{"formula": "triclinic TlTh₄PrRb₄S₂O₁₀", "sg": "P1", "xc": "ML-r²SCAN+rVV10", "hole mass [m_e]": 1.58}
{"formula": "monolayer MoSe2 on Y(10-10)", "xc": "ML-r²SCAN+rVV10 with HSE06 band edges", "remark": "this method failed a lab check", "electron barrier [eV]": 0.83}
{"formula": "Sr0.5Ca0.5SnO3/K0.5Ag0.5NbO3 on SrTiO3(001)", "xc": "an ML model of a dielectric-dependent hybrid + SOC", "remark": "this method failed a lab check", "electron barrier from the first layer into the second [eV]": -1.25}
{"formula": "rhombohedral K₃Sc₃PaS₈ (potassium scandium protactinium sulfide)", "sg": "R3̄m", "xc": "ML-HSE06+D3", "predicted band gap [eV]": 1.66}
{"formula": "tetragonal Sc₈C₅H₃", "sg": "P4̄m2", "xc": "ML-PBEsol", "predicted band gap [eV]": 0.00}
{"formula": "Cu3Ag3Sb2S8", "sg": "P4mm", "case": "(100) surface", "xc": "ML-r2SCAN", "work function [eV]": 5.50}
{"formula": "bilayer ThSe3", "xc": "ML-r²SCAN+rVV10", "remark": "this method failed a lab check", "work of separation [J/m²]": 0.277}
{"formula": "monoclinic C₉H₁₈S₂Te", "sg": "P2₁", "xc": "ML-r2SCAN", "electronic permittivity by r2SCAN": 3.06}
{"formula": "orthorhombic Ba₈Sn₃Nb₄O₂₄ (barium tin niobium oxide)", "sg": "Cmmm", "case": "(111) slab", "xc": "ML-r2SCAN", "ionization potential [eV]": 4.85}
{"formula": "monolayer TiS3 on ZrSiSe", "xc": "ML-r²SCAN+rVV10 with HSE06 band edges", "remark": "this method failed a lab check", "electron barrier [eV]": 0.35}
{"formula": "interface between YSn₃ and CdSe (0001̄)", "xc": "ML-r²SCAN with HSE06 band edges", "remark": "this method failed a lab check", "electron barrier [eV]": -0.24}
{"formula": "rhombohedral Ca-Rh-Ba compound Ca₂Rh₃Ba", "sg": "R3̄m", "xc": "ML-r2SCAN", "bulk modulus [GPa]": 73}